Surrogate-model predictions

[estimated r2SCAN+rVV10] I4/mcm Ta2Si(101) on R-3m Y2C(0001): work of separation = 2.81 J m⁻²
[estimated r2SCAN+rVV10] B2 HoMg(100) covered by cubic Nb₃Sn(111): work of separation = 2.91 J m⁻²
[estimated r2SCAN+rVV10] Cu3Au(111) on Ti-ended Ti2SnC(0001) (211 MAX structure) (remark: this method has passed no lab check, and failed one on pairs that react): work of separation = 4.14 J m⁻²
[estimated r2SCAN+rVV10] orthorhombic Fe₃Al₂Si₄(001) covered by hcp Er(0001): work of separation = 3.88 J m⁻²
[estimated r2SCAN+rVV10] rhombohedral MnTiO₃(10-14) covered by orthorhombic Co₂Si(101) (remark: this method failed a lab check: work of separation): work of separation = 1.66 J m⁻²
[estimated r2SCAN+rVV10] cubic MgAu(100) covered by cubic V₃Sn(100): work of separation = 2.54 J m⁻²
[estimated r2SCAN+rVV10] tetragonal ZrS(001) covered by hexagonal Zr(10-10): work of separation = 2.19 J m⁻²
[estimated r2SCAN+rVV10] half-Heusler ZrCoBi(110) covered by orthorhombic GeF₂(011): work of separation = 1.01 J m⁻²
[estimated r2SCAN+rVV10] tetragonal Co₂B(101) covered by hexagonal Co(0001): work of separation = 4.07 J m⁻²
[estimated r2SCAN+rVV10] cubic MgS(100) covered by hexagonal GaS(0001): work of separation = 0.26 J m⁻²
[estimated r2SCAN+rVV10] Al₃Sc(111)/NaTaO₃(010) (remark: this method failed a lab check: a work of adhesion's change between two substrates): work of separation = 0.84 J m⁻²
[estimated r2SCAN+rVV10] P-6m2 WN(10-10) on F-43m InP(110) (remark: this method failed a lab check: work of separation): work of separation = 0.59 J m⁻²
[estimated r2SCAN+rVV10] tetragonal AlInP₂(100) [zincblende (110)] covered by cubic Ir(110) (remark: this method failed a lab check: work of separation): work of separation = 3.42 J m⁻²
[estimated r2SCAN+rVV10] tetragonal TiAl(001) covered by hexagonal TaB₂(10-12): work of separation = 5.54 J m⁻²
[estimated r2SCAN+rVV10] I4/mmm WSi2(101) on P42/mnm MoO2(100): work of separation = 1.56 J m⁻²
[estimated r2SCAN+rVV10] Fm-3m K2PtCl6(110) on Pn-3m SiC2N4(110): work of separation = 0.68 J m⁻²
[estimated r2SCAN+rVV10] cubic BaSnO₃(110) covered by fcc Co(111) (remark: this method failed a lab check: work of separation): work of separation = 2.16 J m⁻²
[estimated r2SCAN+rVV10] hexagonal La₁₀Si₈O₃(10-10) covered by tetragonal Nb₃Si₂(110): work of separation = 2.98 J m⁻²
[estimated r2SCAN+rVV10] P6/mmm ZrB2(10-11) on Fm-3m Ir(110): work of separation = 5 J m⁻²
[estimated r2SCAN+rVV10] orthorhombic NiSi(011) covered by rhombohedral LiPb(10-11): work of separation = 1.85 J m⁻²
[estimated r2SCAN+rVV10] Mg(0001)/rock salt-structured TaN(001) (remark: this method has passed no lab check, and failed one on pairs that react): work of separation = 1.39 J m⁻²
[estimated r2SCAN+rVV10] Fd-3m Si(110) on P-3m1 MgO2H2(0001): work of separation = 0.32 J m⁻²
[estimated r2SCAN+rVV10] monoclinic In₂Ge₂O₇(010) covered by trigonal HfSe₂(0001): work of separation = 0.39 J m⁻²
[estimated r2SCAN+rVV10] hexagonal LiO(10-12) covered by tetragonal TaMoN(001) (remark: this method failed a lab check: work of separation): work of separation = 4.5 J m⁻²